{"formula": "Ibam SiSe2(010) on Pnma TiSi(210)", "xc": "ML-r2SCAN+rVV10", "remark": "this method failed a lab check", "interface separation energy [J m⁻²]": 0.45}
{"formula": "body-centered tetragonal In(101)/tetragonal NiF2(100) junction, coincidence cell 2", "xc": "ML-r2SCAN+rVV10", "remark": "this method failed a lab check", "interface separation energy [J m⁻²]": 0.51}
{"formula": "Pm-3m NiAl(110) on Pm-3m Na3OCl(100)", "xc": "ML-r2SCAN+rVV10", "remark": "this method failed a lab check", "interface separation energy [J m⁻²]": 1.35}
{"formula": "B2 YAg(110)/perovskite LaLuO3(111) junction", "xc": "ML-r2SCAN+rVV10", "remark": "this method failed a lab check", "interface separation energy [J m⁻²]": 1.84}
{"formula": "tetragonal AlGaAs2(100) [zincblende (110)]/orthorhombic Fe3Al2Si4(010) junction", "xc": "ML-r2SCAN+rVV10", "remark": "this method failed a lab check", "interface separation energy [J m⁻²]": 2.04}
{"formula": "cubic LaB6(111)/hexagonal BeO(0001)B junction, coincidence cell 2", "xc": "ML-r2SCAN+rVV10", "remark": "this method failed a lab check", "interface separation energy [J m⁻²]": 1.04}
{"formula": "α-MoB(001)/monoclinic NdSe2(100) junction", "xc": "ML-r2SCAN+rVV10", "remark": "this method failed a lab check", "interface separation energy [J m⁻²]": 1.26}
{"formula": "hexagonal AlB2(0001)/tetragonal TaO2(100) junction", "xc": "ML-r2SCAN+rVV10", "remark": "this method failed a lab check", "interface separation energy [J m⁻²]": 1.79}
{"formula": "cubic Ir(111)/hexagonal Ti(10-11) junction, coincidence cell 2", "xc": "ML-r2SCAN+rVV10", "remark": "this method failed a lab check", "interface separation energy [J m⁻²]": 6.56}
{"formula": "Ia-3 Tm2O3(110) on Pnnm RuSb2(110)", "xc": "ML-r2SCAN+rVV10", "remark": "this method failed a lab check", "interface separation energy [J m⁻²]": 0.66}
{"formula": "antifluorite Na2Te(111)/hcp Tl(10-11) junction", "xc": "ML-r2SCAN+rVV10", "remark": "this method failed a lab check", "interface separation energy [J m⁻²]": 0.47}
{"formula": "Ima2 Ba2In2O5(100) on Im-3m Cr(110)", "xc": "ML-r2SCAN+rVV10", "remark": "this method failed a lab check", "interface separation energy [J m⁻²]": 3.26}